Machine-learning estimates, not calculations

Compound & Space group & Case & Theory & Remark & Result \\
\hline
tetragonal SrTiO3 & - & Be on the Ti site paired with Nb on the Sr site & surrogate HSE06 & - & pair binding energy (Be_Ti(-2) + Nb_Sr(+1) → Be_Ti–Nb_Sr(-1)) 0.19 eV \\
SiGe, ordered as zinc blende (the real alloy is random) & - & nearest-neighbour configuration of Li at an interstitial site and a single Si vacancy & ML-HSE06 & - & complex binding energy for total charge -2 1.64 eV \\
β-Si3N4 & - & Fe_Si-P_Si complex & surrogate HSE06 & shallow levels aren't counted & thermodynamic charge transition level (-3/-5) from the valence band 5.7 eV \\
4H-SiC & - & Al_C-Sb_Si pair & surrogate HSE06 & - & stabilization energy of the pair in Al_C(+1) + Sb_Si(+1) → Al_C–Sb_Si(+2) 0.04 eV \\
α-Al2O3 & - & one Sn atom in place of a host Al atom directly beside Zn occupying one Al site & ML-estimated HSE06 & - & binding energy (positive if they attract) (Fermi level at the conduction band's bottom) -0.3 eV \\
rutile SnO2 & P42/mnm & Al_Sn-Ti_Sn complex & estimated HSE06 & shallow levels aren't counted & +1/0 thermodynamic level (from VBM) 0.55 eV \\
rutile TiO2 & - & interstitial Mn and the Y-on-Ti substitution side by side & ML-HSE06 & - & association energy for Y_Ti(-1) + Mn_i(+4) → Y_Ti–Mn_i(+3) 0.35 eV \\
wurtzite AlN & - & first-neighbour pair formed by the Mn_i defect and Fe on the Al sublattice & ML-estimated HSE06 & shallow levels aren't counted & +3/+2 level relative to the VBM 0.5 eV \\
diamond cubic Si & - & Li interstitial next to a single Mn interstitial & surrogate HSE06 & - & Fermi-level-dependent binding energy at the conduction band's bottom 0.49 eV \\
HfSiO4 & I41/amd & Al on Si's site next to In on Hf's site & surrogate HSE06 & shallow levels aren't counted & thermodynamic +1/0 level above the valence band 0.15 eV \\
HfZrO4 & Pc & first-neighbour pair formed by substitutional Ti on the Hf site and a single Mn interstitial, an ordered alloy & surrogate HSE06 & - & binding energy of the complex formed via Ti_Hf(0) + Mn_i(0) → Ti_Hf–Mn_i(0) 0.79 eV \\
rutile GeO2 & - & W on Ge's site next to interstitial Fe & ML-predicted HSE06 & - & binding energy (positive if they attract) (W_Ge(0) + Fe_i(+1) → W_Ge–Fe_i(+1)) 0.66 eV \\
CuAu-I ordered InGaAs2 & P-4m2 & 1NN complex of one Zn atom in place of a host In atom with a single Cd atom replacing In, an ordered alloy & ML-predicted HSE06 & - & energy released by the reaction Cd_In(-1) + Zn_In(-1) → Cd_In–Zn_In(-2) -0.31 eV \\
monoclinic ZrO2 & P21/c & 1NN complex of one Ti atom in place of a host Zr atom with an interstitial Co atom & ML-estimated HSE06 & - & binding energy of the neutral pair 0.9 eV \\
La2O3 & - & Cu on interstitial sites with charge 0, hexagonal & estimated r2SCAN & - & activation energy for migration 0.51 eV \\
YOF & R-3m & Sb on Y moving with a neighbouring V_Y in charge state -3, rhombohedral & ML-predicted HSE06 & - & kinetic barrier to long-range diffusion 3.14 eV \\
beta-Ga2O3 & C2/m & Be_i-H_i pair & estimated HSE06 & shallow levels aren't counted & transition level for +3/+1 relative to the VBM 3.56 eV \\
diamond & - & Cr_i interstitial beside a Ge_C substitution & surrogate HSE06 & - & neutral complex dissociation energy 0.86 eV \\
zinc-blende GaP & - & Mg_Ga-Ta_Ga pair & ML-predicted HSE06 & shallow levels aren't counted & energy of the +1/0 transition above the valence band top 1.13 eV \\
polar orthorhombic HfO2 & Pca21 & complex of a C_O substitution and Te in place of one O atom & ML-estimated HSE06 & - & reaction energy gain for C_O(-2) + Te_O(-2) → C_O–Te_O(-4) 0.12 eV \\
cubic Sc2O3 & Ia-3 & nearest-neighbour pair of Nb on the Sc sublattice and the N_O substitutional defect & ML-predicted HSE06 & - & binding energy (positive if they attract) (N_O(-1) + Nb_Sc(0) → N_O–Nb_Sc(-1)) 0.41 eV \\
zinc-blende GaSb & - & nearest-neighbor pair of an extra, interstitial H atom and an Al atom occupying a Ga site & ML-estimated HSE06 & shallow levels aren't counted & ε(+1/-1) measured down from the conduction band edge 0.32 eV \\
zinc-blende InP & F-43m & Cd on In's site next to interstitial Co & ML-estimated HSE06 & - & binding energy (positive if they attract) (Cd_In(-1) + Co_i(+1) → Cd_In–Co_i(0)) 0.49 eV \\
bixbyite In2O3 & - & Al occupying one In site paired with substitutional Si on the O site at nearest-neighbour distance & ML-predicted HSE06 & - & fixed-charge binding energy for Al_In(0) + Si_O(+4) → Al_In–Si_O(+4) 1.27 eV \\